Calculated results with some random noise added

Crystal	Case	Method	0/-1 level, VBM-referenced [eV]
α-Al2O3	complex of Cl substituting for O and a Si atom occupying an Al site	approximate HSE06	7.29